Estimates, from a fitted model

ML-estimated thermal conductivity k [W/(m K)]
Sr2BaSO6 | 1.44
Cr2SnSe4 (chromium tin selenide) | 1.38
La2CdTe4 | 0.94
PbS2 | 1.46
BaGa2GeO6 (space group R3) | 2.69
S5Sb2 | 1.70
ZrIrPb | 5.1
CeOSbS2 | 0.91
Ag5KSe3 (silver potassium selenide) (space group P4_2/mnm) | 0.247
InBi0.01P0.99 (indium bismuth phosphide) | 31.4
AgLaSeO | 1.76
Al-Co compound Al6Co (space group Cmcm) | 37.9
TbFePSe | 3.18
Fe3As | 8.2
Ca2MgAs2 (calcium magnesium arsenide) | 2.17
Ca7H12Cl2 (space group P-6) | 3.35
Ba4LuB3O10 (space group Cm) | 1.73
MnSnS3 (manganese tin sulfide) (space group C2/m) | 1.80
CsNbV2O8 (cesium niobium vanadium oxide) (space group C2/m) | 1.83
YbZn2Bi2 | 1.92
CaFPbBiS3 (space group P4/nmm) | 0.95
Cu3InS3 (copper indium sulfide) | 0.92
Li0.73Ag0.27InSe2 (lithium silver indium selenide) | 1.82
YbBe2Sb2 (ytterbium beryllium antimonide) | 5.1